Neural-network predictions for known or invented materials (not simulated directly).

We ran ML-r2SCAN with HSE06 band edges on ScNi2/InGaAs2(001) (remark: this method failed a lab check) and found that its electron Schottky barrier is -0.26 eV.
We ran ML-r2SCAN+rVV10 with HSE06 band edges on 1L GaS contacted by HfN(100) (remark: this method failed a lab check) and found that its electron Schottky barrier is 0.57 eV.
We ran ML-DFT (r2SCAN) on La2HfSn in R-3m and found that its ΔEf is -0.34 eV atom⁻¹.
When Au4Pd9Ti5Zr6Li in R3m is calculated with ML-DFT (r2SCAN), the elastic shear modulus is 39.5 GPa.
We ran ML-DFT (r2SCAN) on Zr3Pt3As4 in I-43d and found that its κL (avg., isotopically pure, 300 K, r2SCAN-BTE) is 2.18 W/(m K).
When amorphous tin indium zinc oxide (Sn0.67In0.23Zn0.1O1.785) is calculated with ML-DFT (r2SCAN) (remark: a learned potential made the glass), the zero-frequency dielectric constant is 15.0.
When a Ga2Co3Zr(10-10) slab in P6/mmm is calculated with ML-DFT (r2SCAN), the WF is 4.13 eV.
We ran ML-DFT (r2SCAN) on the (111) surface of Ba2CaWO6 in Fm-3m (from the bulk band edges) and found that its IP is 3.26 eV.
When VSrTlO5 in P1 is calculated with ML-hybrid DFT (HSE06), the estimated energy band gap is 3.15 eV.
We ran ML-r2SCAN+rVV10 on MoGe2(001) covered by GdSb(100) (remark: this method failed a lab check) and found that its work of separation W_sep is 1.86 J/m².
We ran ML-DFT (r2SCAN) on InAu6Sr12 in Im-3 and found that its bulk elastic modulus is 24.9 GPa.
When P-421m BaS3(100) on I41/amd Mo2N(001) is calculated with ML-r2SCAN+rVV10 (remark: this method failed a lab check), the work of separation W_sep is 2.18 J/m².